Neural-network predictions for possibly hypothetical materials

Crystal & Space group & Functional & Result \\
\hline
Sr$_{3}$NiZn$_{3}$ & C2/c & ML-r²SCAN & reflectance at 550 nm 60.1 % \\
Ba$_{2}$Ir$_{4}$VGe$_{3}$ & P$\bar{4}$m2 & ML-r²SCAN & imaginary part of the dielectric constant due to interband transitions at 1.5 eV 21.5 \\
Cu$_{3}$Au$_{2}$ & P4/m & ML-r²SCAN & hyperbolic bandwidth 0.000 eV \\
Sr$_{3}$TiF$_{10}$ & Pmmn & ML-r2SCAN+U & elastic modulus (E) 81 GPa \\
RbMnCl$_{3}$ (rubidium manganese trichloride) & P2/m & ML-r2SCAN+U+rVV10 & largest local spin moment inside an integration sphere 4.46 μB \\
ORhV & Imma & ML-r²SCAN & imaginary part of the dielectric constant due to interband transitions at 5 eV 6.07 \\
PdOsSi & P$\bar{6}$2m & ML-r²SCAN & elastic stiffness constant C$_{11}$ 348 GPa \\
Ba4Ca12LaPS16 & P-1 & ML-r2SCAN+rVV10 & volume 25.9 Å³/atom \\